Surrogate-model predictions

{"compound": "diamond-cubic Ge", "space_group": "Fd-3m", "system": "Li atom at an interstitial site beside substitutional S on the Ge sublattice", "method": "ML-estimated HSE06", "neutral binding energy [eV]": 0.61}